Properties predicted by machine learning for real and hypothetical materials:

| Formula | Method | Remark | Work of separation [J/m²] |
|---|---|---|---|
| film of Cu<sub>3</sub>Au(111) on Ti-terminated 211 MAX-type Ti<sub>2</sub>SC(0001) | ML-r²SCAN+rVV10 | this method failed a lab check | 4.0 |